Calculated results with some random noise added

Formula; Space group; Case; Theory; Remark; Result
cubic scandium sesquioxide; Ia-3, cubic; vacant O site neighboring a H interstitial (Va_O–H_i); approximate HSE; -; pairing energy for Va_O[0] + H_i[-] ⇌ (Va_O-H_i)[-] (> 0 is attractive) 0.23 eV
diamond (carbon); -; substitutional P dopant neighboring a substitutional P dopant (P_C–P_C); approximate HSE; "P_C–P_C(0) has rearranged away from the named sites; the host may rearrange around P_C–P_C(0)"; pairing energy for P_C[0] + P_C[0] ⇌ (P_C-P_C)[0] (> 0 is attractive) 1.67 eV
tungstenite (tungsten(IV) sulfide); P6_3/mmc, hexagonal; Cl on the S site neighboring Ta on the W site (Cl_S–Ta_W); approximate HSE; -; pairing energy for Fermi energy at the conduction band edge (> 0 is attractive) 0.53 eV
β-trisilicon tetranitride; -; B on the Si site neighboring Hf on the Si site (B_Si–Hf_Si); approximate HSE; -; pairing energy for neutral defects (> 0 is attractive) -0.33 eV
rutile germanium(IV) oxide; P4_2/mnm, tetragonal; As on the Ge site neighboring F on the O site (As_Ge–F_O); approximate HSE; -; pairing energy for Fermi energy at mid-gap (> 0 is attractive) -0.22 eV
monoclinic hafnium(IV) oxide; P2_1/c, monoclinic; Lu on the Hf site neighboring Ti on the Hf site (Lu_Hf–Ti_Hf); approximate HSE; -; pairing energy for Lu_Hf[+] + Ti_Hf[+] ⇌ (Lu_Hf-Ti_Hf)[2+] (> 0 is attractive) 0.53 eV
β-Ga2O3; C2/m; Ti on Ga's site next to Zr on Ga's site; approximate HSE; -; pairing energy for neutral defects (> 0 is attractive) 0.16 eV
indium monophosphide (InP); -; P-on-In antisite neighboring Si on the In site (P_In–Si_In); approximate HSE; -; pairing energy for P_In[+] + Si_In[+] ⇌ (P_In-Si_In)[2+] (> 0 is attractive) -0.41 eV
cadmium(II) telluride (CdTe); -; I on the Te site neighboring a vacant Cd site (I_Te–Va_Cd); approximate HSE; -; pairing energy for neutral defects (> 0 is attractive) 1.76 eV
elemental silicon (Si); -; substitutional P dopant neighboring a C interstitial (P_Si–C_i); approximate HSE; -; pairing energy for P_Si[+] + C_i[-] ⇌ (P_Si-C_i)[0] (> 0 is attractive) 0.88 eV
wurtzite GaN; P63mc; C on Ga's site next to In on Ga's site; approximate HSE; -; pairing energy for neutral defects (> 0 is attractive) 0.39 eV
α-aluminum(III) oxide; -; Cl on the O site neighboring Zn on the Al site (Cl_O–Zn_Al); approximate HSE; -; pairing energy for Cl_O[+] + Zn_Al[+] ⇌ (Cl_O-Zn_Al)[2+] (> 0 is attractive) 1.09 eV
hafnon (hafnium(IV) silicate); -; N on the O site neighboring a vacant O site (N_O–Va_O); approximate HSE; "the host may rearrange around N_O–v_O(+7); N_O–v_O(+7) may not be converged; N_O(+5) may not be converged; the host may rearrange around N_O(+5)"; pairing energy for Fermi energy at the valence band edge (> 0 is attractive) -2.17 eV
gallium monoarsenide (GaAs); -; Si on the As site neighboring Zn on the Ga site (Si_As–Zn_Ga); approximate HSE; -; pairing energy for Si_As[-] + Zn_Ga[-] + h⁺ ⇌ (Si_As-Zn_Ga)[-] (> 0 is attractive) -0.18 eV
bixbyite diindium trioxide; Ia-3, cubic; O self-interstitial neighboring the O self-interstitial (O_i–O_i); approximate HSE; -; pairing energy for O_i[+] + O_i[+] ⇌ (O_i-O_i)[2+] (> 0 is attractive) -0.38 eV
cuprite red copper oxide; -; Cl on the O site neighboring a H interstitial (Cl_O–H_i); approximate HSE; -; pairing energy for Cl_O[+] + H_i[+] ⇌ (Cl_O-H_i)[2+] (> 0 is attractive) -0.06 eV
A-lanthanum sesquioxide; -; Al on the La site neighboring a vacant O site (Al_La–Va_O); approximate HSE; a level of v_O(-1) may be missing; pairing energy for Al_La[-] + Va_O[-] ⇌ (Al_La-Va_O)[2-] (> 0 is attractive) 0.15 eV
4H-carborundum; -; B on the Si site neighboring B on the Si site (B_Si–B_Si); approximate HSE; -; pairing energy for neutral defects (> 0 is attractive) 0.69 eV
boron nitride (BN); F-43m, cubic; Mg on the B site neighboring S on the N site (Mg_B–S_N); approximate HSE; -; pairing energy for neutral defects (> 0 is attractive) 4.84 eV
low quartz (silicon(IV) oxide); -; Al on the Si site neighboring S on the O site (Al_Si–S_O); approximate HSE; -; pairing energy for neutral defects (> 0 is attractive) 1.7 eV
monoclinic zirconium(IV) oxide; P2_1/c, monoclinic; Al on the Zr site neighboring Al on the Zr site (Al_Zr–Al_Zr); approximate HSE; "the host may rearrange around Al_Zr–Al_Zr(+1); a lower state of Al_Zr–Al_Zr(+1) may be missing; the host may rearrange around Al_Zr(+1)"; pairing energy for Al_Zr[0] + Al_Zr[+] ⇌ (Al_Zr-Al_Zr)[+] (> 0 is attractive) 2.86 eV
ordered Hf0.5Zr0.5O2; Pc, monoclinic; La on the Zr site neighboring Ta on the Hf site (La_Zr–Ta_Hf), compositionally ordered alloy; approximate HSE; "some electrons of La_Zr–Ta_Hf(-4) may be the host's own; some electrons of Ta_Hf(-3) may be the host's own"; pairing energy for La_Zr[-] + Ta_Hf[3-] ⇌ (La_Zr-Ta_Hf)[4-] (> 0 is attractive) -0.17 eV
zinc telluride (ZnTe); -; P on the Te site neighboring a H interstitial (P_Te–H_i); approximate HSE; -; pairing energy for neutral defects (> 0 is attractive) 2.41 eV
aluminium nitride (AlN); -; Zr on the Al site neighboring a vacant N site (Zr_Al–Va_N); approximate HSE; -; pairing energy for neutral defects (> 0 is attractive) 2.71 eV
magnesium monoxide (MgO); -; Na on the Mg site neighboring Ti on the Mg site (Na_Mg–Ti_Mg); approximate HSE; -; pairing energy for Fermi energy at the conduction band edge (> 0 is attractive) -0.25 eV
2H-moly disulfide; P6_3/mmc, hexagonal; F on the S site neighboring F on the S site (F_S–F_S); approximate HSE; -; pairing energy for neutral defects (> 0 is attractive) 0.36 eV
cubic yttrium sesquioxide; Ia-3, cubic; F on the O site neighboring Zr on the Y site (F_O–Zr_Y); approximate HSE; -; pairing energy for F_O[-] + Zr_Y[+] ⇌ (F_O-Zr_Y)[0] (> 0 is attractive) 0.58 eV
zinc-blende ZnS; -; Ag on the Zn site neighboring a vacant S site (Ag_Zn–Va_S); approximate HSE; -; pairing energy for Ag_Zn[-] + Va_S[0] ⇌ (Ag_Zn-Va_S)[-] (> 0 is attractive) 0.97 eV
InGaZnO4; P2/m; Si on Ga's site next to a vacancy of In, an ordered alloy; approximate HSE; Si_Ga–v_In can rearrange into a lower defect; pairing energy for Si_Ga[+] + Va_In[2-] ⇌ (Si_Ga-Va_In)[-] (> 0 is attractive) 0.55 eV
rhombohedral LaAlO3; R-3c; Ca on La's site next to Mg on Al's site; approximate HSE; the host may rearrange around Ca_La–Mg_Al(+1); pairing energy for Ca_La[0] + Mg_Al[+] ⇌ (Ca_La-Mg_Al)[+] (> 0 is attractive) 0.57 eV
diamond-cubic Ge; Fd-3m; Sn on Ge's site next to interstitial H; approximate HSE; -; pairing energy for Sn_Ge[0] + H_i[+] ⇌ (Sn_Ge-H_i)[+] (> 0 is attractive) 0.15 eV
Si2N2O; Cmc21; C on N's site next to a vacancy of O; approximate HSE; -; pairing energy for neutral defects (> 0 is attractive) 0.51 eV